formula, method, remark, interlayer separation energy [J/m²]
bilayer VTe2, ML-r²SCAN+rVV10, this method failed a lab check, 0.361
bilayer NbTe2Br2 (group 12), ML-r²SCAN+rVV10, this method failed a lab check, 0.239